Machine-learning estimates, not calculations

Q: What does estimated HSE06 give for Be replacing an Al atom next to Sc in place of one Al atom in 2H-AlN?
A: The energy lowering upon pairing, Be_Al(-1) + Sc_Al(0) → Be_Al–Sc_Al(-1) is 0.1 eV.

Task: estimate the ML-predicted HSE06 hybrid DFT result for interstitial F next to interstitial vanadium (V, which isn't a vacancy) in monoclinic HfO2 (P21/c).
Answer: E_bind for (F(i)–vanadium(i))⁺² from F(i)⁻¹ + vanadium(i)⁺³ (isolated defects minus complex) 1.1 eV

Task: estimate the estimated HSE06 result for a single O interstitial directly beside Mg occupying one Ga site in wurtzite GaN.
Answer: pair binding energy at total charge +1 1.3 eV

Task: estimate the ML-estimated HSE06 result for the Au_Si-Te_C complex in 4H-SiC.
Answer: fixed-charge binding energy for Au_Si(-1) + Te_C(+2) → Au_Si–Te_C(+1) 2.04 eV

Q: What does estimated HSE06 give for C at a Sn site next to a vacancy on the O site in rutile SnO2 (P42/mnm)?
A: The binding energy for all-neutral constituents is 1.18 eV.

Task: estimate the surrogate HSE06 result for substitutional Si on the Al sublattice next to Si on the Al site in α-Al2O3.
Answer: binding energy (positive if they attract) (Si_Al(+1) + Si_Al(+1) → Si_Al–Si_Al(+2)) -0.4 eV

Task: estimate the ML-predicted HSE06 result for the Si_In substitutional defect in the first coordination shell of Ga substituting for P in zinc-blende InP.
Answer: binding energy in the neutral charge state 1.35 eV

Task: estimate the surrogate HSE06 result for a Cu_i interstitial beside Sn on the C site in diamond.
Answer: binding energy for all-neutral constituents 0.05 eV

Q: What does ML-DFT-HSE06 give for Ti on Zr's site next to interstitial vanadium (V, which isn't a vacancy) in monoclinic ZrO2 (P21/c)?
A: The pairing energy (positive if bound) for neutral pair from neutral constituents is 1.17 eV.